We used a machine-learned model to estimate what the named method would give for every value below; these are not calculations or measurements. Some random noise has been added.

The surrogate r2SCAN data give the interfacial work of separation (both surfaces relaxed, impurity retained by the one that binds it more strongly) for the Sn(100)-on-FeB-type TiSi(210) interface carrying B at a coverage of 0.38 ML (remark: not checked against measurements) as 1.5 J/m2.
With exchange and correlation described by surrogate HSE06, the pair dissociation energy (energy needed to split the neutral pair into isolated neutral defects) for a pair of adjacent defects in germanium comprising the La_Ge substitutional defect and the Ca_Ge substitutional defect is 2.2 eV.
The surrogate r2SCAN+rVV10 work of adhesion (energy per area to part the interface into relaxed surfaces, leaving the impurity where the energy is lower) for Pd(001) deposited over 0.21 ML of Cl on W2C(111) (ζ-Fe2N structure) (remark: this method has passed no lab check, and failed one on pairs that react) is 2.04 J/m².
[surrogate HSE06] The pairwise binding energy for a complex of a single Sr atom replacing Ca and an interstitial Pd atom at nearest-neighbour separation in fluorite CaF2 (remark: all defects neutral) is 1.41 eV.
With surrogate HSE06, the complex binding energy (sum of the two neutral formation energies minus that of the neutral pair) for interstitial Pt paired with Sr at a site normally held by Ge at nearest-neighbour distance in SiGe, ordered as zinc blende (the real alloy is random) is 3.2 eV.
The value we adopt for the surrogate r2SCAN segregation energy (minimum dopant energy over interface sites minus its energy within the semiconductor) of the As_Si substitutional defect placed at the Ti3Sb (relaxed from COD 1531827)-on-Si(001) interface (remark: an idealized interface) is -1.4 eV.
For the work of separation (relaxed separated slabs minus the joined interface, per unit area, with the impurity on its preferred side) for the Cu(111)/rhombohedral trifluoride-type AlF3(01-12) interface after the addition of S at 4.2 atoms per nm² (remark: not checked against measurements), the surrogate r2SCAN value is 0.7 J/m².
In surrogate r2SCAN, the dopant segregation energy (positive if the dopant prefers the semiconductor interior to every interface site) associated with a substitutional Ga atom sitting between the Bi (arsenic type) film and the Si(001) surface (remark: an idealized interface) is about -1.06 eV.
If surrogate r2SCAN is used for the Co(0001)-on-Sr-ended SrHfO3(101) (orthorhombic perovskite structure) interface carrying B at 3.8 atoms per nm² (remark: not checked against measurements), the resulting relaxed adhesion energy (work per area to split the interface, minimized over which surface keeps the impurity) is about 2.60 J/m2.
Density functional theory with surrogate HSE06 puts the binding energy (separated minus paired, all defects neutral) for one Si atom in place of a host Se atom as a nearest neighbour of substitutional Cl on the Se site in zinc-blende ZnSe at about 1.8 eV.
Density functional theory with surrogate r2SCAN+rVV10 puts the work of separation after relaxation for the W(110)/Hf-ended orthorhombic perovskite-type SrHfO3(101) boundary decorated with 12.1 atoms of O per square nanometre (remark: this method failed a lab check: a work of adhesion's change between two substrates) at 1.3 J/m2.
Note on HfSi2 on Ge(110) with a substitutional P atom at the interface (remark: an idealized interface): interfacial segregation energy with surrogate r2SCAN is -1.34 eV.
With the surrogate HSE06 functional, the sequential binding energy (energy with which the preformed neutral cluster holds one further neutral interstitial) for the Ru_i defect attached to a cluster of three As substituted next to a vacancy in germanium works out to about 2.36 eV.
